Surrogate-model predictions for real and hypothetical materials (not first-principles results):

According to ML-r2SCAN+rVV10, R-3m Ba3P2O8(0001) on Fd-3m MgAl2O4(100) (remark: this method failed a lab check) has a work of separation of 1.10 J/m².
According to ML-r2SCAN+rVV10, the orthorhombic AgCu2PS4(110)/rhombohedral alumina(11-23) interface, lattice match 2 (remark: this method failed a lab check) has a work of separation of 0.68 J/m².
At the ML-r2SCAN+rVV10 level, the tetragonal Cu2CdSiTe4(001)/orthorhombic LaOS(110) interface (remark: this method failed a lab check) shows a work of separation of 0.66 J/m².
According to ML-r2SCAN+rVV10, the wurtzite-stannite Cu2HgSiSe4(010)/cubic silicon(110) interface (remark: this method failed a lab check) has a work of separation of 1.21 J/m².
According to ML-r2SCAN+rVV10, Pbam Bi2Al4O9(100) on P63/mmc Al5C3N(0001) (remark: this method failed a lab check) has a work of separation of 0.40 J/m².
According to ML-r2SCAN+rVV10, the trigonal tin diselenide (0001)/cubic lanthanum oxide (110) interface (remark: this method failed a lab check) has a work of separation of 0.38 J/m².
At the ML-r2SCAN+rVV10 level, the face-centered cubic platinum(111)/cubic ceria(110) interface (remark: this method failed a lab check) shows a work of separation of 1.50 J/m².
At the ML-r2SCAN+rVV10 level, the tetragonal tin(100)/cubic cesium hexachloroplatinate (100) interface (remark: this method failed a lab check) shows a work of separation of 0.15 J/m².
At the ML-r2SCAN+rVV10 level, the orthorhombic Sr3P4(110)/NaCl-type protactinium nitride (111) interface (remark: this method failed a lab check) shows a work of separation of 2.20 J/m².
At the ML-r2SCAN+rVV10 level, P42/mnm MgF2(100) on I-42d CuInSe2(110), fit 2 (remark: this method failed a lab check) shows a work of separation of 0.32 J/m².
According to ML-r2SCAN+rVV10, the hexagonal niobium diboride (0001)/vacancy-ordered double perovskite cesium zirconium chloride (111) interface (remark: this method failed a lab check) has a work of separation of 0.55 J/m².
At the ML-r2SCAN+rVV10 level, the cubic niobium nitride (100)/orthorhombic dicalcium silicide (100) interface (remark: this method failed a lab check) shows a work of separation of 1.02 J/m².
According to ML-r2SCAN+rVV10, the hexagonal Ta4AlC3(0001)/orthorhombic dicalcium silicide (001) interface (remark: this method failed a lab check) has a work of separation of 2.25 J/m².
At the ML-r2SCAN+rVV10 level, Fm-3m CrN(100) on P-3m1 Ba5Ta4O15(0001) (remark: this method failed a lab check) shows a work of separation of 0.72 J/m².
At the ML-r2SCAN+rVV10 level, the rhombohedral bismuth(01-12)/cubic copper(I) chloride (110) interface (remark: this method failed a lab check) shows a work of separation of 0.38 J/m².
According to ML-r2SCAN+rVV10, the tetragonal copper cadmium germanium selenide (001)/cubic cadmium telluride (110) interface, lattice match 3 (remark: this method failed a lab check) has a work of separation of 0.32 J/m².
At the ML-r2SCAN+rVV10 level, Fd-3m LuIr2(100) on Fm-3m TbTe(100) (remark: this method failed a lab check) shows a work of separation of 2.44 J/m².
According to ML-r2SCAN+rVV10, the cubic magnesium aluminate (111)/face-centered cubic platinum(111) interface (remark: this method failed a lab check) has a work of separation of 2.52 J/m².
According to ML-r2SCAN+rVV10, I41/amd Sn(101) on Pm-3m RuAl(110), fit 2 (remark: this method failed a lab check) has a work of separation of 2.67 J/m².
At the ML-r2SCAN+rVV10 level, the rhombohedral MgAl2Se4(0001)/cubic MgSe2(100) interface (remark: this method failed a lab check) shows a work of separation of 0.22 J/m².
According to ML-r2SCAN+rVV10, I41/amd Sn(100) on R-3m CsICl2(10-11) (remark: this method failed a lab check) has a work of separation of 0.52 J/m².
At the ML-r2SCAN+rVV10 level, the delafossite PtCoO2(0001)/tetragonal zinc silicon arsenide (110) interface (remark: this method failed a lab check) shows a work of separation of 4.00 J/m².
At the ML-r2SCAN+rVV10 level, the cubic cobalt monosilicide (100)/tetragonal tantalum dioxide (101) interface, lattice match 3 (remark: this method failed a lab check) shows a work of separation of 2.41 J/m².
At the ML-r2SCAN+rVV10 level, P42/nmc HfO2(101) on R-3 PtPdF6(01-12) (remark: this method failed a lab check) shows a work of separation of 1.11 J/m².
According to ML-r2SCAN+rVV10, the trigonal silicon ditelluride (0001)/cubic MgAu(111) interface (remark: this method failed a lab check) has a work of separation of 1.12 J/m².
At the ML-r2SCAN+rVV10 level, the cubic germanium(100)/antifluorite diiridium phosphide (111) interface (remark: this method failed a lab check) shows a work of separation of 2.68 J/m².
At the ML-r2SCAN+rVV10 level, the hexagonal cobalt(0001)/B1 sodium iodide (110) interface (remark: this method failed a lab check) shows a work of separation of 0.65 J/m².
At the ML-r2SCAN+rVV10 level, I41/amd MoB(001) on C2/c ZnSiO3(100) (remark: this method failed a lab check) shows a work of separation of 1.41 J/m².
According to ML-r2SCAN+rVV10, P63/mmc Dy(10-10) on P6/mmm SrPd5(0001) (remark: this method failed a lab check) has a work of separation of 4.90 J/m².
At the ML-r2SCAN+rVV10 level, the tetragonal Ga2AsP(001) [zincblende (100)]/Pu2C3-type lanthanum sesquicarbide (100) interface (remark: this method failed a lab check) shows a work of separation of 1.83 J/m².
At the ML-r2SCAN+rVV10 level, P42/mnm TaO2(110) on I41/a CaMoO4(112) (remark: this method failed a lab check) shows a work of separation of 1.38 J/m².
According to ML-r2SCAN+rVV10, the cubic calcium(100)/tetragonal AlInAs2(100) [zincblende (110)] interface (remark: this method failed a lab check) has a work of separation of 1.73 J/m².